Surrogate-model predictions

Within ML-predicted r²SCAN, vacancy-assisted diffusion of substitutional Ag on N sites in zirconium(III) nitride (ZrN) [Fm-3m, no. 225] (rock-salt) is found to have a migration barrier of 4.04 eV.
Sb migration by the vacancy mechanism in TiSi2 [Fddd] (C54, on Ti's site, paired with a vacancy of Ti) was studied in ML-estimated r²SCAN, where its migration barrier equals 3.99 eV.
Mg migration by the vacancy mechanism in Ag [Fm-3m] (fcc, on Ag's site, paired with a vacancy of Ag) was studied in ML-r²SCAN, where its migration barrier equals 0.56 eV.
Within estimated HSE06, Va_Zr-mediated Fe_Zr diffusion in ZrO2 (zirconium dioxide) [P2_1/c] (monoclinic, triply negative) is found to have a migration barrier of 2.73 eV.
Tin interstitial migration in ZnTe (zinc telluride) (singly positive) was studied in ML-estimated HSE06, where its migration barrier equals 0.9 eV.
Boron interstitial migration in GeO2 (germania) [P3_121] (α-quartz, singly negative) was studied in ML-predicted r²SCAN, where its migration barrier equals 2.01 eV.
Iron interstitial migration in Ge (germanium) (triply positive) was studied in ML-estimated r²SCAN, where its migration barrier equals 0.62 eV.
Va_N-mediated Cl_N diffusion in GaN (gallium(III) nitride) (singly positive) was studied in estimated r²SCAN, where its migration barrier equals 4.26 eV.
Va_O-mediated Te_O diffusion in HfSiO4 (hafnium orthosilicate) [I4_1/amd] (zircon-type, doubly positive) was studied in ML-estimated r²SCAN, where its migration barrier equals 3.42 eV.
Within surrogate r²SCAN, Mn migration by the interstitial mechanism in TiO2 [P42/mnm] (rutile, charge +3) is found to have a migration barrier of 1.1 eV.
Copper interstitial migration in La2O3 (lanthana) [P-3m1] (hexagonal, net charge 0) was studied in ML-estimated r²SCAN, where its migration barrier equals 0.51 eV.
Pt migration by the interstitial mechanism in LiTaO3 [R3c] (rhombohedral, charge +2) was studied in surrogate HSE06, where its migration barrier equals 2.17 eV.
Within ML-predicted r²SCAN, Va_Ga-mediated Li_Ga diffusion in Ga2O3 (gallium(III) oxide) [C2/m] (β-phase, net charge -5) is found to have a migration barrier of 1.71 eV.
Within ML-predicted r²SCAN, nitrogen interstitial migration in SiC (silicon carbide) [P6_3mc] (4H, doubly positive) is found to have a migration barrier of 2.2 eV.
Within ML-r²SCAN, titanium interstitial migration in InGaZnO4 (IGZO) [P2/m] (ordered crystalline, doubly positive) is found to have a migration barrier of 1.14 eV.
Within ML-estimated r²SCAN, carbon interstitial migration in BeO (beryllia) [P6_3mc] (wurtzite, doubly positive) is found to have a migration barrier of 1.72 eV.